At the ML-r²SCAN+rVV10 level, the tetragonal KCu2Ga2 (1 0 1) surface (I4/mmm, #139) shows a surface formation energy of 0.75 J/m^2.
According to ML-r²SCAN with HSE06 band edges, InBi on Ga2AsSb(110) (remark: this method failed a lab check) has a Schottky barrier to the conduction band of 0.33 eV.
At the ML-DFT-HSE06 level, N on the O site (N_O) in cubic La3YO6 (Ia-3, #206) (remark: further charges may be stable) shows an acceptor level (0/−) above Ev of 2.22 eV.
According to an ML model of the study of adsorption in HSE06+D4 (starting from r²SCAN's structures), the monoclinic Sr2TiO4 (1 1 3) surface (P21/c, #14) has a HSE06+D4 adsorption energy of fluorine of 0.05 eV.
According to ML-DFT-r2SCAN, the hexagonal Hf4NbMg5 (10-11) surface (P-6m2, #187) has a surface formation energy of 1.39 J/m^2.
According to ML-DFT-r2SCAN, the Cu host with Te solute at T = 550 K has a Gibbs free energy of grain boundary segregation of -0.95 eV.
At the ML-r²SCAN+rVV10 level, monoclinic Cs6BaTa4F28 (Pc, #7) shows a bulk modulus B of 24.3 GPa.
At the ML-DFT-r2SCAN level, Ga2GeO4 (Ama2) (at 300 K) shows an isotope-pure lattice thermal conductivity (LTC) of 4.3 W/m·K.